# A fitted model's guesses for materials that may not exist

B4C2N3Na (C2/c, No. 15) by ML-DFT-HSE06 → high-frequency dielectric constant 4.44
LiPaS5Sr2 (Cmc21, No. 36) by ML-DFT-r2SCAN → electronic contribution to the dielectric constant from r2SCAN 5.43
CaCu3O4 (Cmmm, No. 65) by ML-r2SCAN and HSE06 → high-frequency dielectric constant 4.72
manganese(II) bromide (MnBr2) (R-3m, No. 166) by ML-DFT-HSE06 → high-frequency dielectric constant 3.62
BiCd2O6Sb (R3, No. 146) by ML-DFT-r2SCAN → high-frequency dielectric constant 5.17
Tl3PO3 (P21/m) by ML-HSE06, on the structure from r2SCAN+rVV10 → high-frequency dielectric constant (HSE06) 5.82
AsCa2O7P (Cm, No. 8) by ML-DFT-r2SCAN → high-frequency dielectric constant 2.78
HgIn2O4 (Fd-3m, No. 227) by ML-DFT-r2SCAN → high-frequency dielectric constant 5.26
La8O32PTa7 (P1, No. 1) by ML-DFT-r2SCAN → high-frequency dielectric constant 4.27
NaMgTiVO6 (R3) by ML-r2SCANh → high-frequency dielectric constant 4.44
C3H6ON2 (I41/a, No. 88) by ML-DFT-r2SCAN → electronic contribution to the dielectric constant from r2SCAN 2.48
KRb4Na3Sn8Sb8 (P3m1) by ML-DFT-r2SCAN → high-frequency dielectric constant 11.3
CoCrMgO4 (Imma, No. 74) by ML-DFT-HSE06 → high-frequency dielectric constant 4.44
HgTa4O11 (Ima2) by ML-DFT-HSE06 → high-frequency dielectric constant 4.93
AlBiCu2S3Se (P1, No. 1) by ML-DFT-r2SCAN → electronic contribution to the dielectric constant from r2SCAN 9.4
Be2N3P (Cmc21, No. 36) by ML-DFT-r2SCAN → electronic contribution to the dielectric constant from r2SCAN 4.29